Cu$_{85}$P$_{9}$Fe$_{6}$ glass; ML-r2SCAN (remark: a learned potential made the glass); formation energy: 0.06 eV/atom
Cu$_{4}$Te$_{5}$Se (Pmmn, orthorhombic); ML-r2SCAN; phonon-limited resistivity at 300 K: 84 μΩ cm
Zr3Mg4 (I4/mmm); ML-r2SCAN; bulk modulus: 60 GPa
InSbS$_{4}$ (Imma, orthorhombic), (110) surface plane, from the bulk band edges; ML-HSE06; ionization energy: 6.78 eV
Mg$_{5}$SeS$_{4}$ (C2/m, monoclinic), migration of the S vacancy, ion charge: -2, path: the easiest; ML-HSE06 on a learned potential's paths; migration barrier: 1.63 eV
CaSr2PdO5 (P321); ML-r2SCAN; shear modulus: 53 GPa
Co$_{2}$Ni$_{3}$Rh (C2/m, monoclinic); ML-r2SCAN; plasma frequency: 5.52 eV
Bi$_{2}$ThO$_{5}$ (C2/m, monoclinic); ML-r2SCAN+U; mean electron effective mass: 0.56 m_e
SrCeZrO$_{5}$ (C2/c, monoclinic); ML-HSE06; electronic permittivity: 3.78
amorphous Zr72Y28 oxide; ML-r2SCAN with HSE06's shift (remark: a learned potential made the glass; this method failed a lab check); estimated Tauc gap: 5.16 eV
Ca$_{64}$Ti$_{19}$Pb$_{17}$ glass; ML-r2SCAN (remark: a learned potential made the glass; the modulus is about 15% above a fully relaxed glass's); Young's modulus: 25.0 GPa
Pb$_{3}$Ti/amorphous zirconia interface; ML-r2SCAN (remark: a learned potential made the glass); unrelaxed work of separation: 1.00 J/m²
amorphous SiO2/HfO2 with an oxide layer of Nb, at 3.6×10¹⁴ cations/cm²; ML-r2SCAN (remark: a learned potential made the glass; this method failed a lab check; the HfO2 is largely crystalline); threshold shift: -0.238 V
palladium(100)/trigonal lanthanum oxide (0001) interface; ML-r2SCAN+rVV10 with HSE06 band edges (remark: this method failed a lab check); electron barrier: 2.86 eV
Sr$_{6}$VAl$_{8}$ (Fm$\bar{3}$m, cubic); ML-r2SCAN; bulk modulus: 38.7 GPa
Pm-3m KTaO3(110) on Fm-3m LuN(100); ML-r2SCAN+rVV10 with HSE06 band edges; valence offset (film less substrate): -3.42 eV